These calculated values have been blurred a little, so none is exact

* monoclinic gallium(III) oxide, Oᵢ-S_O pair: approximate HSE06 (remark: S_O–O_i(+4) can rearrange into a lower defect; S_O–O_i(+4) may not be converged; the host may rearrange around S_O–O_i(+4); S_O(+4) may not be converged; the host may rearrange around S_O(+4)) binding energy of the complex (Fermi level at the host's own trapped hole's level, isolated defects minus complex) -0.29 eV
* 4H-silicon carbide, diffusion of Si-site Ga via Si vacancies, -1 charge state, unpaired electrons: 2: approximate HSE06 (0 0 1) in-plane migration barrier 5.75 eV
* orthorhombic disilicon dinitride oxide, Fe hopping between interstitial positions, +2 charge state, unpaired electrons: 4: approximate r²SCAN migration energy barrier along the [0 0 1] direction 0.38 eV
* InGaZnO₄ (IGZO) [P2/m, #10], N_O-Al_Zn pair, an ordered alloy: approximate HSE06 (remark: Al_Zn–N_O(+5) has rearranged away from the named sites; Al_Zn–N_O(+5) may not be converged; the host may rearrange around Al_Zn–N_O(+5)) (5+/+) thermodynamic transition level below the conduction band edge 2.12 eV